Surrogate-model predictions

Crystal; Method; Remark; Interfacial work of separation [J m-2]
Ca(001) on TiSi2(001) (C49 structure); ML-estimated r2SCAN+rVV10; this method has passed no lab check, and failed one on pairs that react; 1.71
orthorhombic Ca2SnO4(010)/mullite-type Bi2Al4O9(100) stack; ML-estimated r2SCAN+rVV10; -; 1.48
B2 PrMg(100)/orthorhombic TiGe2(111) stack; ML-estimated r2SCAN+rVV10; -; 2.5
rhombohedral SrZrN2(10-14)/cubic Li2S(110) stack; ML-estimated r2SCAN+rVV10; -; 0.6
cubic RuAl(110)/tetragonal RbAgO(110) stack; ML-estimated r2SCAN+rVV10; this method failed a lab check: work of separation; 0.77
TaN(10-10) (P-6m2)/γ-Li3PO4(100) stack; ML-estimated r2SCAN+rVV10; this method failed a lab check: work of separation; 0.5
cubic YZn(111)/hexagonal HfB2(10-11) stack; ML-estimated r2SCAN+rVV10; -; 3.15
Cd(0001)/S-terminated Ti2SC(0001) stack; ML-estimated r2SCAN+rVV10; this method has passed no lab check, and failed one on pairs that react; 1.22
Fm-3m Cu(100) on I4/m Nb4N5(100); ML-estimated r2SCAN+rVV10; -; 2.1
cubic PdCu3(100)/rhombohedral LaCuO3(11-20) stack; ML-estimated r2SCAN+rVV10; -; 2.58
L10 MnPt(101)/fcc Co(100) stack; ML-estimated r2SCAN+rVV10; -; 4.15
tetragonal MoSi2(001)/tetragonal SnO2(100) stack; ML-estimated r2SCAN+rVV10; this method failed a lab check: work of separation; 2.09